A fitted model's guesses (not calculations).

## Zr8C3N2 [C2/m]
ML-DFT (r2SCAN) results
unscreened plasma frequency: 2.7 eV

## amorphous Si72W10H12N6 at 2.044 g/cm³
ML-r2SCAN+rVV10 results
remark: a learned potential made the glass
ΔEf: 0.1 eV/atom

## WSrNF5 [P21]
ML-hybrid DFT (HSE06) results
low-frequency dielectric constant: 8

## Y30.9Si9.8O46.3N13.1 glass
an ML model of a learned potential results
mass density: 4.7 g cm⁻³

## amorphous Nd0.6Ta0.4O1.16N0.5 on 4H-SiC
ML-r2SCAN with hybrid band edges results
remark: a learned potential made the glass; this method failed a lab check; 4f levels left out
conduction band offset (Nd0.6Ta0.4O1.16N0.5 relative to 4H-SiC): -0.1 eV

## VNb4Ru5 [P4/mmm]
ML-DFT (r2SCAN) results
unscreened plasma frequency: 4.6 eV

## Sr7Ru8O24 [P4/mmm], (112) surface
ML-RPBE results
C adsorption energy (RPBE): 2.8 eV

## Cu2PdY3 [Cmmm]
ML-DFT-PBEsol results
room-temperature resistivity: 23 μΩ·cm

## Au(001) on Si-ended W5Si3(110) (W5Si3 structure)
ML-r2SCAN+rVV10 results
remark: this method failed a lab check
work of interfacial separation per unit area: 2.5 J/m^2

## GaN(0001) covered by LaC2
ML-DFT (r2SCAN) results
specific interfacial energy: 0.7 J/m^2

## NbCa2O3N(011) surface [Cmc21]
ML-r2SCAN+U results
surface energy per unit area: 1.1 J/m^2

## Ta2Ge5Mo10C4 [R3]
ML-DFT (r2SCAN) results
bulk modulus B: 238 GPa